# Output of a DFT surrogate for materials that may not exist

With ML-r2SCAN+rVV10, we obtain for Sb(0001)/TaSi$_2$(11$\bar{2}$1) a separation between the metal and substrate slabs of 2.18 Å.
With ML-r2SCAN+rVV10, we obtain for Cr(110)/Mo-ended Mo$_3$Si(110) a separation between the metal and substrate slabs of 1.88 Å.
Calculations on Pd(111)/SrO-ended SrTiO$_3$(001) with ML-r2SCAN+rVV10 yield a separation between the metal and substrate slabs of 2.49 Å.
Calculations on Cd(0001) on B-ended W2B(001) (CuAl2 structure) with ML-r2SCAN+rVV10 yield a separation between the metal and substrate slabs of 2.03 Å.